{"compound": "trigonal AlSbTe", "space_group": "P-3m1", "method": "ML-r2SCAN+rVV10", "energy of formation [eV per atom]": -0.29}
{"compound": "monoclinic KSrY(BO3)2", "space_group": "P2_1/m", "method": "ML-r2SCAN", "shear modulus [GPa]": 34.5}
{"compound": "monoclinic CdGe2H6", "space_group": "P2_1/c", "method": "ML-r2SCAN+U", "hole mass [m_e]": 0.95}
{"compound": "Pt3Sn(111)/1L-phosphorene", "method": "ML-r2SCAN+rVV10 with HSE06 band edges", "remark": "this method failed a lab check", "electron barrier [eV]": 0.44}
{"compound": "IrO2(110)/1L-SnSe2", "method": "ML-r2SCAN+rVV10 with HSE06 band edges", "remark": "this method failed a lab check", "electron barrier [eV]": 0.49}
{"compound": "orthorhombic cadmium tungsten nitride (Cd3WN4)", "space_group": "Pmn2_1", "system": "(110) face, from the bulk band edges", "method": "ML-r2SCAN", "ionization potential [eV]": 4.98}
{"compound": "K2NiF4-type Rb2MnF4", "method": "ML-r2SCAN+U+rVV10", "bulk modulus [GPa]": 47.0}
{"compound": "monoclinic cadmium niobium oxide (CdNb2O6)", "space_group": "C2/c", "method": "ML-r2SCAN", "bulk modulus [GPa]": 132}